Machine-learning estimates, not calculations

formula & method & remark & result \\
\hline
Pb(001) on a brookite-structured TiO2(001) substrate & estimated r2SCAN+rVV10 & this method failed a lab check: a work of adhesion's change between two substrates & separation work 0.44 J m⁻² \\
Ni2Ge(001) deposited on YPt3(111) & estimated r2SCAN+rVV10 & - & ideal work of separation (W_sep) 3.47 J m⁻² \\
Cu3Au(111) on a SnO(001) substrate & estimated r2SCAN+rVV10 & this method failed a lab check: a work of adhesion's change between two substrates & separation work 1.21 J m⁻² \\
CuAu3(100) deposited on Na(110) & estimated r2SCAN+rVV10 & - & ideal work of separation (W_sep) 1.68 J m⁻² \\
ErMg(100) deposited on rhombohedral MoS2(0001) & estimated r2SCAN+rVV10 & this method failed a lab check: work of separation & ideal work of separation (W_sep) 2.03 J m⁻² \\
P-6m2 MoC(10-10) on F-43m AlP(110) & estimated r2SCAN+rVV10 & this method failed a lab check: work of separation & ideal work of separation (W_sep) 2.18 J m⁻² \\
Ni3C(01-12) deposited on FeP2(001) & estimated r2SCAN+rVV10 & this method failed a lab check: work of separation & ideal work of separation (W_sep) 3.82 J m⁻² \\
BeO(11-20) deposited on hexagonal CdSe(10-10) & estimated r2SCAN+rVV10 & - & ideal work of separation (W_sep) 0.27 J m⁻² \\
P63/mmc Mg(10-10) on Pnma BaI2(100) & estimated r2SCAN+rVV10 & this method failed a lab check: work of separation & ideal work of separation (W_sep) 0.32 J m⁻² \\
Hf2N2S(0001) deposited on cubic GeTe(100) & estimated r2SCAN+rVV10 & - & ideal work of separation (W_sep) 0.52 J m⁻² \\
Nb(110) on a HfGeO4(001) substrate & estimated r2SCAN+rVV10 & this method failed a lab check: a work of adhesion's change between two substrates & separation work 2.98 J m⁻² \\
InAs(111)A deposited on c-BN(111)A & estimated r2SCAN+rVV10 & - & ideal work of separation (W_sep) 1.68 J m⁻² \\
Sc5Ge3(10-10) deposited on CaCN2(11-20) & estimated r2SCAN+rVV10 & this method failed a lab check: work of separation & ideal work of separation (W_sep) 1.18 J m⁻² \\
ZrSi2(010) deposited on Sr2Ru3O10(10-1) & estimated r2SCAN+rVV10 & - & ideal work of separation (W_sep) 4.77 J m⁻² \\
RhF3(01-12) deposited on PdF4(100) & estimated r2SCAN+rVV10 & - & ideal work of separation (W_sep) 1.53 J m⁻² \\
LiPb(10-11) deposited on YCu5(10-10) & estimated r2SCAN+rVV10 & - & ideal work of separation (W_sep) 1.82 J m⁻² \\